Within ML-r2SCAN+rVV10, PtS2 (0001) covered by SrPd2 (100) (remark: this method failed a lab check) is found to have a work of separation of 1.56 J/m².
Within ML-r2SCAN+rVV10, P63/mmc Os(10-10) on Fm-3m CaS(100), fit 2 (remark: this method failed a lab check) is found to have a work of separation of 1.52 J/m².
ZrB12 (100) covered by ScNi2 (111) was studied in ML-r2SCAN+rVV10 (remark: this method failed a lab check), where its work of separation equals 4.65 J/m².
Within ML-r2SCAN+rVV10, I4/mcm Nb5Si3(110) on P-4m2 InGaP2(112) [zincblende (110)], fit 2 (remark: this method failed a lab check) is found to have a work of separation of 2.75 J/m².
Within ML-r2SCAN+rVV10, VN (100) covered by rhombohedral MoS2 (0001) (remark: this method failed a lab check) is found to have a work of separation of 0.68 J/m².
Within ML-r2SCAN+rVV10, I41/amd Mo2N(001) on I41/amd CaCrO4(100) (remark: this method failed a lab check) is found to have a work of separation of 1.80 J/m².
Within ML-r2SCAN+rVV10, Pmn21 Cu2HgSiSe4(110) on Fm-3m Rb2PtCl6(111) (remark: this method failed a lab check) is found to have a work of separation of 0.22 J/m².
Cu2CdSiS4 (010) covered by LiPd (10-11) was studied in ML-r2SCAN+rVV10 (remark: this method failed a lab check), where its work of separation equals 1.14 J/m².
Within ML-r2SCAN+rVV10, Fm-3m Rh(110) on I-4 Ni3P(110) (remark: this method failed a lab check) is found to have a work of separation of 3.80 J/m².
Within ML-r2SCAN+rVV10, BiPO4 (10-10) covered by TaB2 (0001) (remark: this method failed a lab check) is found to have a work of separation of 2.04 J/m².
Within ML-r2SCAN+rVV10, R-3c LaAlO3(0001) on Pa-3 SrN2O6(111) (remark: this method failed a lab check) is found to have a work of separation of 0.83 J/m².
Within ML-r2SCAN+rVV10, HfB2 (11-20) covered by CdSnP2 (110), lattice match 3 (remark: this method failed a lab check) is found to have a work of separation of 2.39 J/m².
MnF2 (100) covered by LiF (100) was studied in ML-r2SCAN+rVV10 (remark: this method failed a lab check), where its work of separation equals 0.44 J/m².
Within ML-r2SCAN+rVV10, Pbcn BiVO4(010) on F-43m BN(100), fit 2 (remark: this method failed a lab check) is found to have a work of separation of 3.05 J/m².
LaNi2 (111) covered by ZrNi3 (0001) was studied in ML-r2SCAN+rVV10 (remark: this method failed a lab check), where its work of separation equals 3.24 J/m².
HoTe (100) covered by VB (010) was studied in ML-r2SCAN+rVV10 (remark: this method failed a lab check), where its work of separation equals 2.36 J/m².
Within ML-r2SCAN+rVV10, SrN2O6 (111) covered by Ta2O5 (100) (remark: this method failed a lab check) is found to have a work of separation of 0.56 J/m².
Within ML-r2SCAN+rVV10, TeO2 (100) covered by Ga2Se3 (010) (remark: this method failed a lab check) is found to have a work of separation of 0.57 J/m².
Within ML-r2SCAN+rVV10, Si (111) covered by MgB2 (10-11), lattice match 2 (remark: this method failed a lab check) is found to have a work of separation of 2.58 J/m².
Cu2GeSe3 (010) covered by SnSe (100) [Pnma] was studied in ML-r2SCAN+rVV10 (remark: this method failed a lab check), where its work of separation equals 0.39 J/m².
Fm-3m ScSe(100) on I-42d ZnCN2(110) was studied in ML-r2SCAN+rVV10 (remark: this method failed a lab check), where its work of separation equals 0.71 J/m².
As (0001) covered by FeNi3 (111) was studied in ML-r2SCAN+rVV10 (remark: this method failed a lab check), where its work of separation equals 1.88 J/m².
cubic LaAlO3 (100) covered by NbGa3 (001) was studied in ML-r2SCAN+rVV10 (remark: this method failed a lab check), where its work of separation equals 1.70 J/m².
Within ML-r2SCAN+rVV10, YScO3 (001) covered by PtTe (0001) (remark: this method failed a lab check) is found to have a work of separation of 0.46 J/m².
Within ML-r2SCAN+rVV10, Fm-3m NaBr(100) on Pn-3m Cu2O(110) (remark: this method failed a lab check) is found to have a work of separation of 0.76 J/m².
Within ML-r2SCAN+rVV10, CaMg2Bi2 (0001) covered by TiSi2 (010) [Cmcm] (remark: this method failed a lab check) is found to have a work of separation of 1.36 J/m².
Within ML-r2SCAN+rVV10, InGaP2 (100) [zincblende (110)] covered by LaGaO3 (100) (remark: this method failed a lab check) is found to have a work of separation of 1.40 J/m².
Within ML-r2SCAN+rVV10, Si2N2O (110) covered by YCu5 (11-21) (remark: this method failed a lab check) is found to have a work of separation of 2.36 J/m².
Within ML-r2SCAN+rVV10, Fm-3m KBr(100) on Fd-3m C(110), fit 2 (remark: this method failed a lab check) is found to have a work of separation of 0.27 J/m².
Fd-3m YRh2(100) on R-3m BaNiF6(11-20) was studied in ML-r2SCAN+rVV10 (remark: this method failed a lab check), where its work of separation equals 3.85 J/m².
Within ML-r2SCAN+rVV10, NaTmS2 (10-14) covered by Nb2O5 (111) (remark: this method failed a lab check) is found to have a work of separation of 0.88 J/m².
Within ML-r2SCAN+rVV10, P-3m1 Mg3Sb2(0001) on P63/mmc Ru(10-10) (remark: this method failed a lab check) is found to have a work of separation of 2.76 J/m².